Surrogate-model predictions

platinum(111)/lithium gallate (010) interface
functional: estimated r2SCAN+rVV10
remark: this method failed a lab check: a work of adhesion's change between two substrates
reversible work per unit area to separate the interface into two free surfaces: 1.38 J/m^2

P-3m1 SrMg2Sb2(10-11) on Pnma GaO2H(100)
functional: estimated r2SCAN+rVV10
work per unit area to separate the interface into two free surfaces: 0.61 J/m^2

ruthenium diboride (001)/gold(110) interface
functional: estimated r2SCAN+rVV10
work per unit area to separate the interface into two free surfaces: 3.15 J/m^2

Zr3Te(100)/silver gallium sulfide (101) interface
functional: estimated r2SCAN+rVV10
remark: this method failed a lab check: work of separation
work per unit area to separate the interface into two free surfaces: 2.46 J/m^2

copper(II) sulfide (0001)/Ta2Se(001) interface
functional: estimated r2SCAN+rVV10
work per unit area to separate the interface into two free surfaces: 0.63 J/m^2

titanium(0001)/indium(101) interface
functional: estimated r2SCAN+rVV10
work per unit area to separate the interface into two free surfaces: 2.72 J/m^2

Al(111) on Sc2O3(110) (bixbyite structure)
functional: estimated r2SCAN+rVV10
remark: this method failed a lab check: a work of adhesion's change between two substrates
reversible work per unit area to separate the interface into two free surfaces: 1.18 J/m^2

I4/mcm Cr5B3(112) on Pmn21 Cu2CdSiS4(010)
functional: estimated r2SCAN+rVV10
remark: this method failed a lab check: work of separation
work per unit area to separate the interface into two free surfaces: 2.2 J/m^2

Pm-3m ThRh3(100) on P21/c Ca3WO6(001)
functional: estimated r2SCAN+rVV10
remark: this method failed a lab check: work of separation
work per unit area to separate the interface into two free surfaces: 2.11 J/m^2

YGe3(010)/neodymium monotelluride (100) interface
functional: estimated r2SCAN+rVV10
work per unit area to separate the interface into two free surfaces: 1.57 J/m^2

cubic tantalum nitride (100)/SrAg5(10-10) interface
functional: estimated r2SCAN+rVV10
work per unit area to separate the interface into two free surfaces: 1.48 J/m^2

P-43m Cu3NbSe4(100) on P-43m Cu3VSe4(100)
functional: estimated r2SCAN+rVV10
work per unit area to separate the interface into two free surfaces: 1.26 J/m^2

gold(100)/Ti3InN(100) interface
functional: estimated r2SCAN+rVV10
work per unit area to separate the interface into two free surfaces: 3.48 J/m^2

beryllium telluride (111)A/ditellurium pentoxide (100) interface
functional: estimated r2SCAN+rVV10
work per unit area to separate the interface into two free surfaces: 1.57 J/m^2

BaMoO3(110)/SrPd2(111) interface
functional: estimated r2SCAN+rVV10
work per unit area to separate the interface into two free surfaces: 1.25 J/m^2

gadolinium tantalate (001)/zinc hexafluorostannate (01-12) interface
functional: estimated r2SCAN+rVV10
work per unit area to separate the interface into two free surfaces: 1.22 J/m^2